These calculated values have been blurred a little, so none is exact.

The entry for La on Hf's site in HfZrO4 (Pc, an ordered alloy) (remark: the host may rearrange around La_Hf(+1)) records the approximate HSE06 transition level below conduction band (+1/0) as about 5.1 eV.
If you need the transition level below conduction band (+2/+1) for a vacancy of O next to a vacancy of O in rutile SnO2 (P42/mnm) (remark: at or just beyond a band edge in HSE06), approximate HSE06 gives about -0.2 eV.
Within the approximate HSE06 approximation, the transition level below conduction band (+2/+1) for the Mn-N pair (Mn(Ga)–N(i)) in wurtzite gallium mononitride (P6_3mc, No. 186) takes the value 3.10 eV.
Approximate HSE06 transition level below conduction band (+2/0) for the Bi-P pair (Bi(Ge)–P(Ge)) in diamond-cubic germanium (Fd-3m, No. 227): about 0.7 eV.
If you need the transition level below conduction band (-1/-3) for the Si-W pair (Si(Hf)–W(Hf)) in ordered Hf0.5Zr0.5O2 (Pc, No. 7, chemically ordered alloy) (remark: some electrons of Si_Hf–W_Hf(-3) may be the host's own), approximate HSE06 gives about 0.17 eV.
Modelling the O-vacancy pair (O(N)–Vac(N)) in wurtzite aluminium nitride with approximate HSE06, one finds that the transition level below conduction band (0/-1) is 0.84 eV.
At the approximate HSE06 level, the transition level below conduction band (-1/-2) for Ca on Ga's site next to Li on Ga's site in β-Ga2O3 (C2/m) is about 2.26 eV.
Q: What is the approximate HSE06 transition level below conduction band (0/-1) for the B-Mg pair (B(Si)–Mg(Si)) in α-quartz silicon(IV) oxide (P3_221, No. 154)? A: about 4.00 eV.
Within approximate HSE06, the transition level below conduction band (+1/0) for B on Ge's site next to a vacancy of Si in zinc-blende SiGe (F-43m, an ordered alloy) comes to about 1.43 eV.
Approximate HSE06 puts the transition level below conduction band (+3/+2) for the Zr-vacancy pair (Zr(La)–Vac(O)) in A-lanthanum sesquioxide at 1.1 eV.
Going by approximate HSE06, the transition level below conduction band (+1/0) for Sn on Hf's site next to Ti on Hf's site in monoclinic HfO2 (P21/c) should be 5.85 eV.
Method: approximate HSE06; property: transition level below conduction band (+3/+1); structure: the B-Be pair (B(N)–Be(B)) in h-boron nitride (remark: B_N–Be_B(+3) may not be converged; B_N–Be_B(+1) may not be converged); value: about 4.0 eV.
[approximate HSE06] The transition level below conduction band (0/-1) for Be on Ga's site next to a vacancy of Ga in CuAu-I ordered InGaAs2 (P-4m2, an ordered alloy) (remark: Be_Ga–v_Ga(0) can rearrange into a lower defect; the host may rearrange around Be_Ga–v_Ga(0); Be_Ga–v_Ga(-1) can rearrange into a lower defect; Be_Ga–v_Ga can rearrange into a lower defect) is -0.10 eV.
With exchange and correlation described by approximate HSE06, the transition level below conduction band (+1/0) for an Y substitutional on Hf (Y(Hf)) in monoclinic hafnium(IV) oxide (P2_1/c, No. 14) (remark: the host may rearrange around Y_Hf(+1)) is 5.31 eV.
